ML estimates (not simulated directly)

Formula	Method	Remark	Work of adhesion Wad for rigid separation [J/m2]
OsPb on amorphous ZrO2	ML-DFT (r2SCAN)	a learned potential made the glass	0.21
Ba3Pb on amorphous Al2O3	ML-DFT (r2SCAN)	a learned potential made the glass	2.21